Rough figures, taken from calculations and perturbed at random.

Estimated shift of the band offsets (Al0.5Ga0.5As less GaAs) for substitutional Bi on the As site at the Al₀.₅Ga₀.₅As/GaAs(001) interface (at a coverage of 1.56 × 10¹⁴ atoms cm⁻²) (approximate r2SCAN): -0.01 eV.
We report the approximate r2SCAN migration barrier (in all three dimensions) for Hf interstitial migration in GaAs (gallium arsenide) (q = +2, unpaired electrons: 2) (remark: The search reached its limit of time before it had tried every likely hop, so a lower path is likelier than usual; If the spin changes on the way, to 0 unpaired electrons, the barrier in r2SCAN could be as low as 0.98 eV; If the spin changes on the way, to 0 unpaired electrons, the barrier in HSE06 could be as low as 1.01 eV) as 1.10 eV.
The approximate HSE06 prediction for the energy relative to the main interface site (as an interstitial, in the interior of Si) of the Si₀.₅Ge₀.₅/Si(110) interface containing Cu interstitials (at a coverage of 1.19 × 10¹⁴ atoms cm⁻²) (remark: the alloy is an ordered stand-in) is about -0.03 eV.
With exchange and correlation described by approximate HSE06, the binding energy (positive if they attract) (Si_Ga(+1) + v_In(-2) → Si_Ga–v_In(-1)) for a substitutional Si impurity at the Ga site next to the In vacancy (Si_{Ga}–V_{In}) in CuAu-type In₀.₅Ga₀.₅As (alloy with ordered site occupancy) (remark: Si_Ga–v_In(-1) can rearrange into a lower defect; Si_Ga–v_In can rearrange into a lower defect; v_In can rearrange into a lower defect) is about 0.68 eV.
Result for a substitutional B impurity at the Al site next to a substitutional B impurity at the Al site (B_{Al}–B_{Al}) in AlN (aluminum nitride), approximate HSE06 level, metastable transition level below conduction band (0/-1): about 0.18 eV.
Note that the approximate r2SCAN solute-vacancy binding energy (positive if they attract) for Sn migration by the vacancy mechanism in Au (Fm-3m, fcc, on Au's site, paired with a vacancy of Au) is 0.24 eV.
The entry for monolayer PdS₂ stacked on monolayer SnSe₂ (remark: this method failed a lab check: barrier for holes) records the approximate r²SCAN+rVV10 with HSE06 band edges hole barrier from the lower sheet into the upper as about -0.26 eV.
For reference, the approximate r2SCAN shift of the band offsets (In0.5Al0.5As less In0.5Ga0.5As) for In₀.₅Al₀.₅As on In₀.₅Ga₀.₅As(001) with Cl incorporated interstitially at the interface (at a coverage of 1.44 × 10¹⁴ atoms cm⁻²) is -0.03 eV.
We consider O dissolved in Au at 550 K, for which the approximate r2SCAN segregation energy at the deepest site is about -0.70 eV.
Within approximate r²SCAN+rVV10 with HSE06 band edges, the electron barrier from the lower sheet into the upper for monolayer PbO stacked on monolayer PtSe₂ comes to 1.9 eV.
Estimated metastable transition level above valence band (+1/0) for a substitutional Zr impurity at the Ga site next to a native O interstitial (Zr_{Ga}–Oᵢ) in monoclinic Ga₂O₃ (approximate r2SCAN): 2.10 eV.
